Estimated by a model fitted to DFT

With ML-estimated r²SCAN+rVV10, we obtain for cubic ZnS (100) covered by face-centered cubic Ag (100) (remark: this method failed a lab check: work of separation) a work of separation of 0.93 J m⁻².

Calculations on cubic SrN2O6 (110) covered by orthorhombic Y3TaO7 (100) with ML-estimated r²SCAN+rVV10 yield a work of separation of 1.02 J m⁻².

With ML-estimated r²SCAN+rVV10, we obtain for Pa-3 PdAs2(111) on I4/mcm KInTe2(100) (remark: this method failed a lab check: work of separation) a work of separation of 0.89 J m⁻².

With ML-estimated r²SCAN+rVV10, we obtain for Pnma NiGe(101) on P2/c InTaO4(110) (remark: this method failed a lab check: work of separation) a work of separation of 1.28 J m⁻².

Calculations on hexagonal PbI2 (0001) covered by rhombohedral Al2O3 (0001) with ML-estimated r²SCAN+rVV10 yield a work of separation of 0.37 J m⁻².

Calculations on I4/mcm CuAl2(110) on I4/mmm VNi3(001) with ML-estimated r²SCAN+rVV10 yield a work of separation of 4.29 J m⁻².

Calculations on P-421c Pd4S(100) on Fm-3m Pt(110) with ML-estimated r²SCAN+rVV10 yield a work of separation of 3.57 J m⁻².

Calculations on trigonal SrMg2Sb2 (0001) covered by hexagonal LaCu2 (10-11) with ML-estimated r²SCAN+rVV10 (remark: this method failed a lab check: work of separation) yield a work of separation of 1.43 J m⁻².

With ML-estimated r²SCAN+rVV10, we obtain for hexagonal NbN (10-10) covered by hexagonal SrAg5 (0001) a work of separation of 1.91 J m⁻².

With ML-estimated r²SCAN+rVV10, we obtain for Cmcm YGe3(010) on Fm-3m ScSe(100) a work of separation of 2.34 J m⁻².

Calculations on cubic Rb3AuO (110) covered by cubic BaF2 (110) with ML-estimated r²SCAN+rVV10 yield a work of separation of 0.62 J m⁻².

With ML-estimated r²SCAN+rVV10, we obtain for Sr (001) in contact with Nb-terminated 211 MAX-type Nb2AlC (0001) (remark: this method has passed no lab check, and failed one on pairs that react) a work of separation of 1.9 J m⁻².